Estimated by a model fitted to DFT

* monoclinic HfO2 (P21/c, no. 14), Mg_Hf–O_i: estimated HSE06 binding energy (positive if they attract) (Mg_Hf(0) + O_i(+1) → Mg_Hf–O_i(+1)) 1.33 eV
* 3C-SiC (F-43m), B on Si's site next to Cl on C's site: ML-HSE06 binding energy (positive if they attract) (B_Si(-1) + Cl_C(+1) → B_Si–Cl_C(0)) 2.2 eV
* hexagonal GaN, Ca_Ga–Hf_Ga: estimated HSE06 binding energy (positive if they attract) (Ca_Ga(-1) + Hf_Ga(+1) → Ca_Ga–Hf_Ga(0)) 0.57 eV
* beta-Ga2O3 (C2/m), In on Ga's site next to interstitial vanadium (V, which isn't a vacancy): ML-HSE06 binding energy (positive if they attract) (Fermi level at mid-gap) 0 eV
* ordered Hf0.5Zr0.5O2 (Pc, no. 7), Al_Zr–In_Zr, ordered arrangement of the alloy atoms: ML-estimated HSE06 binding energy (positive if they attract) (Fermi level at mid-gap) 0.03 eV
* argutite (GeO2), N_O–Te_O: estimated HSE06 binding energy (positive if they attract) (N_O(0) + Te_O(+1) → N_O–Te_O(+1)) 1.31 eV
* cubic BAs (F-43m), Ti on B's site next to a vacancy of As: surrogate HSE06 binding energy (positive if they attract) (Ti_B(0) + v_As(0) → Ti_B–v_As(0)) 2.69 eV
* diamond (C), Ge_C–Cu_i: ML-HSE06 binding energy (positive if they attract) (between neutral defects) 0.1 eV
* alpha-Al2O3, Si_O–H_i: ML-HSE06 binding energy (positive if they attract) (Si_O(+6) + H_i(+1) → Si_O–H_i(+7)) -1.88 eV
* α-quartz SiO2 (P3221), interstitial F next to interstitial Li: ML-estimated HSE06 binding energy (positive if they attract) (between neutral defects) 6.88 eV
* 2H-MoS2 (P63/mmc, no. 194), Sr_Mo–Ti_Mo: ML-predicted HSE06 binding energy (positive if they attract) (Sr_Mo(-1) + Ti_Mo(-1) → Sr_Mo–Ti_Mo(-2)) 0.5 eV
* diamond-cubic Ge, Au_Ge–Si_Ge: estimated HSE06 binding energy (positive if they attract) (Au_Ge(0) + Si_Ge(0) → Au_Ge–Si_Ge(0)) -0.03 eV
* zinc-blende GaAs (F-43m), Al on Ga's site next to Fe on Ga's site: surrogate HSE06 binding energy (positive if they attract) (between neutral defects) 0.03 eV
* zinc-blende ZnS (F-43m), Ag on Zn's site next to Mg on Zn's site: ML-HSE06 binding energy (positive if they attract) (Ag_Zn(-1) + Mg_Zn(0) → Ag_Zn–Mg_Zn(-1)) 0.06 eV
* cubic In2O3, Cl_O–S_O: estimated HSE06 binding energy (positive if they attract) (Cl_O(+1) + S_O(+4) → Cl_O–S_O(+5)) -0.87 eV
* monoclinic ZrO2, Y_Zr–K_i: surrogate HSE06 binding energy (positive if they attract) (between neutral defects) 4.99 eV
* CuAu-I ordered InGaAs2 (P-4m2), La on Ga's site next to W on In's site, an ordered alloy: estimated HSE06 binding energy (positive if they attract) (La_Ga(0) + W_In(+1) → La_Ga–W_In(+1)) 0.21 eV
* Si2N2O (Cmc21, no. 36), Sn_Si–Cl_i: estimated HSE06 binding energy (positive if they attract) (Sn_Si(0) + Cl_i(0) → Sn_Si–Cl_i(0)) 0.59 eV
* zinc-blende BN, H_i–Mn_i: ML-estimated HSE06 binding energy (positive if they attract) (Fermi level at the valence band's top) -1.22 eV
* zinc-blende GaSb (F-43m), In on Ga's site next to interstitial Na: ML-HSE06 binding energy (positive if they attract) (Fermi level at the conduction band's bottom) 0.04 eV
* zinc-blende GaP (F-43m, no. 216), O_P–W_Ga: ML-HSE06 binding energy (positive if they attract) (O_P(0) + W_Ga(+1) → O_P–W_Ga(+1)) 1.01 eV
* InGaZnO4 (indium gallium zinc oxide) (P2/m, no. 10), F_O–K_i, ordered arrangement of the alloy atoms: surrogate HSE06 binding energy (positive if they attract) (F_O(+1) + K_i(+1) → F_O–K_i(+2)) -0.26 eV
* zinc-blende SiGe (F-43m), P on Ge's site next to interstitial Cr, an ordered alloy: ML-HSE06 binding energy (positive if they attract) (P_Ge(+1) + Cr_i(0) + e⁻ → P_Ge–Cr_i(0)) 0.4 eV
* cubic Sc2O3 (Ia-3, no. 206), Zr_Sc–C_i: ML-HSE06 binding energy (positive if they attract) (Zr_Sc(+1) + C_i(-1) → Zr_Sc–C_i(0)) 0.69 eV